Surrogate-model predictions

1. Im-3m V(110) on Cmcm Pd3Te2(110): surrogate r²SCAN+rVV10 work per unit area to separate the interface into two free surfaces 3.89 J/m²
2. Na (110) (Im-3m)/NiSb<sub>2</sub> (110) (Pnnm) interface: surrogate r²SCAN+rVV10 work per unit area to separate the interface into two free surfaces 1.3 J/m²
3. trigonal SiO₂(101̄0)/hexagonal BaNiO₃(101̄0): surrogate r²SCAN+rVV10 work per unit area to separate the interface into two free surfaces 2.38 J/m²
4. Zr<sub>5</sub>Si<sub>3</sub> (10-10) (P6<sub>3</sub>/mcm)/CaSnO<sub>3</sub> (10-14) (R-3) interface: surrogate r²SCAN+rVV10 (remark: this method failed a lab check: work of separation) work per unit area to separate the interface into two free surfaces 3.27 J/m²
5. YPt<sub>2</sub> (110) (Fd-3m)/NiSb<sub>2</sub> (010) (Pnnm) interface: surrogate r²SCAN+rVV10 work per unit area to separate the interface into two free surfaces 2.21 J/m²
6. TiO<sub>2</sub> (101) (P4<sub>2</sub>/mnm)/NbBO<sub>4</sub> (110) (I4<sub>1</sub>/amd) interface: surrogate r²SCAN+rVV10 work per unit area to separate the interface into two free surfaces 1.72 J/m²
7. Cu<sub>6</sub>Sn<sub>5</sub> (110) (C2/c)/WSi<sub>2</sub> (101) (I4/mmm) interface: surrogate r²SCAN+rVV10 work per unit area to separate the interface into two free surfaces 2.31 J/m²
8. Zr(0001) on LaInO3(001) (orthorhombic perovskite structure): surrogate r²SCAN+rVV10 (remark: this method failed a lab check: a work of adhesion's change between two substrates) reversible work per unit area to separate the interface into two free surfaces 3.93 J/m²
9. NiSb<sub>2</sub> (010) (Pnnm)/YB<sub>4</sub> (110) (P4/mbm) interface: surrogate r²SCAN+rVV10 work per unit area to separate the interface into two free surfaces 2.19 J/m²
10. TiPtGe (100) (F-43m)/PbBrF (001) (P4/nmm) interface: surrogate r²SCAN+rVV10 work per unit area to separate the interface into two free surfaces 0.96 J/m²
11. Ti (0001)/WB (110) interface: surrogate r²SCAN+rVV10 (remark: this method has passed no lab check, and failed one on pairs that react) reversible work per unit area to separate the interface into two free surfaces 5.14 J/m²
12. HfRu (110) (Pm-3m)/TaRu (110) (P4/mmm) interface: surrogate r²SCAN+rVV10 work per unit area to separate the interface into two free surfaces 5.01 J/m²
13. BaAg<sub>5</sub> (0001) (P6/mmm)/CeO<sub>2</sub> (111) (Fm-3m) interface: surrogate r²SCAN+rVV10 (remark: this method failed a lab check: work of separation) work per unit area to separate the interface into two free surfaces 1.21 J/m²
14. Si (111) (Fd-3m)/PtF<sub>4</sub> (110) (Fdd2) interface: surrogate r²SCAN+rVV10 work per unit area to separate the interface into two free surfaces 2.85 J/m²
15. Mo<sub>2</sub>GaC (0001) (P6<sub>3</sub>/mmc)/BaPd (010) (Cmcm) interface: surrogate r²SCAN+rVV10 work per unit area to separate the interface into two free surfaces 1.96 J/m²
16. P63mc Ru7B3(10-10) on P2/c ScTaO4(010): surrogate r²SCAN+rVV10 (remark: this method failed a lab check: work of separation) work per unit area to separate the interface into two free surfaces 1.43 J/m²
17. TiSi<sub>2</sub> (001) (Fddd)/MoTe<sub>2</sub> (0001) (P6<sub>3</sub>/mmc) interface: surrogate r²SCAN+rVV10 (remark: this method failed a lab check: work of separation) work per unit area to separate the interface into two free surfaces 0.68 J/m²
18. ScAs (100) (Fm-3m)/Co<sub>2</sub>Al<sub>9</sub> (001) (P2<sub>1</sub>/c) interface: surrogate r²SCAN+rVV10 work per unit area to separate the interface into two free surfaces 1.85 J/m²
19. TiTe<sub>2</sub> (0001) (P-3m1)/YSi (010) (Cmcm) interface: surrogate r²SCAN+rVV10 work per unit area to separate the interface into two free surfaces 1.4 J/m²
20. CoAl (110)/CaCO<sub>3</sub> (10−14) interface: surrogate r²SCAN+rVV10 (remark: this method failed a lab check: a work of adhesion's change between two substrates) reversible work per unit area to separate the interface into two free surfaces 0.65 J/m²
21. Mg (0001) (P6<sub>3</sub>/mmc)/PtAl (111) (P2<sub>1</sub>3) interface: surrogate r²SCAN+rVV10 work per unit area to separate the interface into two free surfaces 2.8 J/m²
22. Rh (111)/Ta<sub>2</sub>O<sub>5</sub> (111) interface: surrogate r²SCAN+rVV10 (remark: this method failed a lab check: a work of adhesion's change between two substrates) reversible work per unit area to separate the interface into two free surfaces 1.34 J/m²
23. Fd-3m YNi2(100) on P4/nmm BiOCl(001): surrogate r²SCAN+rVV10 (remark: this method failed a lab check: work of separation) work per unit area to separate the interface into two free surfaces 0.83 J/m²
24. Ni<sub>3</sub>S<sub>2</sub> (10-11) (R32)/TaIr<sub>3</sub> (111) (Pm-3m) interface: surrogate r²SCAN+rVV10 work per unit area to separate the interface into two free surfaces 2.68 J/m²